The following values are all machine-learning estimates of the named functional's results, rather than calculations or measurements. Some random noise has been added.

System: TaRu on SiGe(100) with an interstitial oxygen atom at the interface (remark: an idealized interface); functional: surrogate r²SCAN; bulk-to-interface segregation energy: -1.5 eV.
For the manganese interstitial located at the SiGe(110)/Hf$_{2}$Cu boundary (remark: an idealized interface), surrogate r²SCAN gives the interface segregation energy (referenced to the dopant inside the semiconductor, negative if the best interface site attracts it) as about -2.3 eV.
Surrogate r²SCAN | the a-Lu$_{2}$O$_{3}$/Ge(100) interface with one palladium atom in an interstitial position (remark: an idealized interface; a learned potential made the glass) | solute segregation energy (energy with the dopant at its preferred interface site less that with it in the semiconductor) | about -0.3 eV
Here the segregation energy per atom (most stable interface position minus a position inside the semiconductor) for the tin-on-Si substitution at the Au (fcc)/Si(100) interface (remark: an idealized interface) is given by surrogate r²SCAN as about -0.4 eV.
For an interface between TaIr$_{3}$ (relaxed from COD 1538001) and Si(100) containing interstitial oxygen (remark: an idealized interface), the interface segregation energy expected from surrogate r²SCAN is about -0.6 eV.
For a single carbon atom replacing Si at an interface site in the Re/Si(110) stack (remark: an idealized interface), we find the surrogate r²SCAN segregation energy per dopant atom to be -0.64 eV.
The surrogate r²SCAN functional places the interface segregation energy (lowest-energy interface site minus semiconductor bulk site) for an interface between Sb and SiGe(110) containing carbon on a host lattice site (remark: an idealized interface) at -0.2 eV.
